# Approximate values from a learned model for real and hypothetical materials

CsLuSe₂ (No. 166)
functional: ML-r2SCAN+rVV10
estimated VBM–CBM gap: 2.11 eV

Ti₃VNi (No. 46)
functional: ML-DFT (r2SCAN)
estimated VBM–CBM gap: 0.00 eV